# Surrogate-model predictions

## cubic tin telluride (100)/yttrium oxysulfide (0001) (P6₃/mmc) junction, coincidence cell 2
ML-r2SCAN+rVV10 with HSE06 band edges results
barrier height for holes going from SnTe to Y₂O₂S: 2.33 eV

## tetragonal CdZnTe₂(100) [zincblende (110)]/orthorhombic CaPtO₃(110) junction
ML-r2SCAN+rVV10 with HSE06 band edges results
barrier height for holes going from CdZnTe₂ to CaPtO₃: 0.33 eV

## cubic lead selenide (111)/rhombohedral gallium germanium telluride (0001) junction
ML-r2SCAN+rVV10 with HSE06 band edges results
barrier height for holes going from PbSe to GaGeTe: 0.52 eV

## rhombohedral nickel chloride (0001)/tetragonal Ca₄As₂O(101) junction, coincidence cell 3
ML-r2SCAN+rVV10 with HSE06 band edges results
barrier height for holes going from NiCl₂ to Ca₄As₂O: -2.92 eV

## cubic strontium telluride (100)/rhombohedral calcium cyanamide (011̄2) junction, coincidence cell 2
ML-r2SCAN+rVV10 with HSE06 band edges results
barrier height for holes going from SrTe to CaCN₂: 1.41 eV

## trigonal barium zincate (011̄2)/tetragonal zinc fluoride (100) junction
ML-r2SCAN+rVV10 with HSE06 band edges results
barrier height for holes going from BaZnO₂ to ZnF₂: 2.58 eV

## Imm2 SrSi6N8(100) on C2/c BiO2(100)
ML-r2SCAN+rVV10 with HSE06 band edges results
barrier height for holes going from SrSi₆N₈ to BiO₂: 0.51 eV

## P4/nmm BiOBr(001) on I-42d CuGaSe2(101)
ML-r2SCAN+rVV10 with HSE06 band edges results
barrier height for holes going from BiOBr to CuGaSe₂: -2.37 eV

## cubic calcium fluoride (110)/tetragonal copper indium diselenide (101) junction
ML-r2SCAN+rVV10 with HSE06 band edges results
barrier height for holes going from CaF₂ to CuInSe₂: -4.63 eV

## P63/mmc MoSe2(0001) on Pbcn AlTaO4(010)
ML-r2SCAN+rVV10 with HSE06 band edges results
barrier height for holes going from MoSe₂ to AlTaO₄: 2.05 eV

## orthorhombic gold(III) oxide (110)/tetragonal cadmium tin arsenide (110) junction
ML-r2SCAN+rVV10 with HSE06 band edges results
barrier height for holes going from Au₂O₃ to CdSnAs₂: -0.96 eV

## cubic sodium chloride (100)/cubic TiPtGe(110) junction
ML-r2SCAN+rVV10 with HSE06 band edges results
barrier height for holes going from NaCl to TiPtGe: -4.61 eV

## monoclinic hafnium trisulfide (001)/hexagonal molybdenum ditelluride (0001) junction
ML-r2SCAN+rVV10 with HSE06 band edges results
barrier height for holes going from HfS₃ to MoTe₂: -1.39 eV

## hexagonal cadmium sulfide (101̄0)/tetragonal copper indium sulfide (110) junction, coincidence cell 2
ML-r2SCAN+rVV10 with HSE06 band edges results
barrier height for holes going from CdS to CuInS₂: -0.92 eV

## cubic cadmium telluride (111)B/monoclinic manganese phosphorus trisulfide (001) junction
ML-r2SCAN+rVV10 with HSE06 band edges results
barrier height for holes going from CdTe to MnPS₃: 1.91 eV

## Fm-3m CeO2(110) on Fm-3m Cs2TeCl6(111)
ML-r2SCAN+rVV10 with HSE06 band edges results
barrier height for holes going from CeO₂ to Cs₂TeCl₆: 0.43 eV

## orthorhombic ruthenium diarsenide (101)/orthorhombic indium(I) iodide (001) junction
ML-r2SCAN+rVV10 with HSE06 band edges results
barrier height for holes going from RuAs₂ to InI: 0.22 eV

## monoclinic tantalum pentoxide (100)/hexagonal lithium phosphide (101̄0) junction
ML-r2SCAN+rVV10 with HSE06 band edges results
barrier height for holes going from Ta₂O₅ to Li₃P: -3.91 eV

## tetragonal lanthanum copper oxyselenide (101)/cubic indium phosphide (110) junction, coincidence cell 2
ML-r2SCAN+rVV10 with HSE06 band edges results
barrier height for holes going from LaCuOSe to InP: 0.34 eV

## R-3c AlF3(01-12) on F-43m SiC(110)
ML-r2SCAN+rVV10 with HSE06 band edges results
barrier height for holes going from AlF₃ to SiC: -5.81 eV

## tetragonal barium hydride iodide (001)/hexagonal SrCuAs(101̄0) junction
ML-r2SCAN+rVV10 with HSE06 band edges results
barrier height for holes going from BaHI to SrCuAs: -3.01 eV

## rhombohedral RbTbSe₂(101̄4)/orthorhombic CaNb₂O₄(100) junction
ML-r2SCAN+rVV10 with HSE06 band edges results
remark: 4f levels left out
barrier height for holes going from RbTbSe₂ to CaNb₂O₄: -1.78 eV

## cubic cesium hexachloroplumbate(IV) (111)/cubic magnesium phosphide (110) junction
ML-r2SCAN+rVV10 with HSE06 band edges results
barrier height for holes going from Cs₂PbCl₆ to Mg₃P₂: -1.81 eV

## orthorhombic yttrium orthoferrite (100)/orthorhombic germanium selenide (001) junction
ML-r2SCAN+rVV10 with HSE06 band edges results
barrier height for holes going from YFeO₃ to GeSe: -2.23 eV

## monoclinic zirconium triselenide (001)/hexagonal silver aluminate (101̄0) junction
ML-r2SCAN+rVV10 with HSE06 band edges results
barrier height for holes going from ZrSe₃ to AgAlO₂: 0.58 eV

## F-43m LiAlSi(110) on F-43m ZnTe(100)
ML-r2SCAN+rVV10 with HSE06 band edges results
barrier height for holes going from LiAlSi to ZnTe: 0.81 eV

## tetragonal magnesium silicon arsenide (001)/orthorhombic ZnO₂H₂(101) junction
ML-r2SCAN+rVV10 with HSE06 band edges results
barrier height for holes going from MgSiAs₂ to ZnO₂H₂: 3.17 eV

## rhombohedral nickel titanate (0001)/cubic cesium auride (110) junction
ML-r2SCAN+rVV10 with HSE06 band edges results
barrier height for holes going from NiTiO₃ to CsAu: -2.31 eV

## tetragonal bismuth oxyfluoride (001)/cubic zinc telluride (100) junction
ML-r2SCAN+rVV10 with HSE06 band edges results
barrier height for holes going from BiOF to ZnTe: -3.47 eV

## cubic strontium chloride (111)/hexagonal lithium arsenide (0001) junction
ML-r2SCAN+rVV10 with HSE06 band edges results
barrier height for holes going from SrCl₂ to Li₃As: -4.72 eV

## cubic barium sulfide (100)/tetragonal Cu₂HgSiTe₄(001) junction
ML-r2SCAN+rVV10 with HSE06 band edges results
barrier height for holes going from BaS to Cu₂HgSiTe₄: -1.39 eV

## trigonal CaCd₂As₂(0001)/rhombohedral LaCuO₂(011̄2) junction
ML-r2SCAN+rVV10 with HSE06 band edges results
barrier height for holes going from CaCd₂As₂ to LaCuO₂: 2.05 eV